Estimates from a network trained on simulations for real and hypothetical materials (not first-principles results)

[ML-r²SCAN with HSE06 band edges] WIr3 on AlSb (110) (remark: this method failed a lab check): electron barrier = 0.9 eV
[ML-r²SCAN with HSE06 band edges] YRh2 on Si (110) (remark: this method failed a lab check): electron barrier = 0.5 eV
[ML-r²SCAN with HSE06 band edges] Nb2Se3 on Ge (111) (remark: this method failed a lab check): electron barrier = 0.5 eV
[ML-r²SCAN with HSE06 band edges] NbIr on O-terminated diamond (111) (remark: this method failed a lab check): electron barrier = 3.8 eV
[ML-r²SCAN with HSE06 band edges] RuZn3 on CdZnTe2 (110) (remark: this method failed a lab check): electron barrier = 0.5 eV
[ML-r²SCAN with HSE06 band edges] Fe2P on AlGaN2 (10-10) (remark: this method failed a lab check): electron barrier = 1.7 eV
[ML-r²SCAN with HSE06 band edges] HfRh on InGaAs2(110) (remark: this method failed a lab check): electron barrier = -0.2 eV
[ML-r²SCAN with HSE06 band edges] YTe on Ge (110) (remark: this method failed a lab check): electron barrier = 0.6 eV